Estimates, from a fitted model

# ML-estimated compressional wave velocity [km/s]; ML-estimated thermal conductivity λ [W/(m K)]; ML-estimated bulk modulus [GPa]
MnGd₃O₂ 4.35 2.79 98
Zn₀.₇₄Fe₀.₁₈Sr₀.₀₄₈Mg₀.₀₃₂Al₁.₉₉O₄ (Fd3̄m) 8.8 7.0 211
La₁.₈B₀.₂O₃ 5.4 2.20 123
Ba(HCrO3)2 5.1 1.78 61
ZnCoPd 4.82 41.2 152
Pd₅NiMg₂ 4.75 47.3 142
In₀.₂₆Ga₀.₇₄As₀.₂Sb₀.₈ 4.17 4.69 58
MnTe2Ir6 3.95 9.8 159
EuAl2S4 4.69 1.95 43.2
As₂H₄Hg₂O₉ 3.63 1.70 46.6
Gd₃NaCl₁₀ 3.63 1.02 34.6
ZnGeSb₂ 4.10 7.4 57
InEr3Mn2O10 6.1 2.16 202
Ga0.12Cu2Ge0.88Se3 3.59 1.58 48.3
Co₀.₉₉Al₀.₀₁ (Fm3̄m) 5.8 142 188
PdAgLaSe₃ 3.59 0.74 61
Sr0.97Ba0.03 2.66 32.8 12.0
InAg₀.₄₇Cu₀.₅₃Te₂ 3.37 1.88 38.3
Mg2Sn2AsP3 5.0 4.44 60
GaCd₂Eu₄Sb₄As 3.37 1.03 44.0
As₀.₉₆NbO₅P₀.₀₄ (P4/n) 5.5 5.8 58
F₆Se 2.23 1.47 6.9
Tb0.99La0.01 2.95 7.7 38.9
Cd2Si0.49Sn0.485Ge0.015Bi0.01 3.53 5.2 53
BrCl₃ 2.39 1.06 7.0